Estimated by a model fitted to DFT

The nearest-neighbour pair of Sc occupying one Zn site and a vacancy left by a missing O atom in wurtzite ZnO was studied in ML-estimated HSE06, where its Fermi-level-dependent binding energy at mid-gap equals -1.1 eV. Within surrogate HSE06, the K_i-Li_i complex in m-HfO2 is found to have a binding energy, neutral complex from neutral partners of 0.77 eV.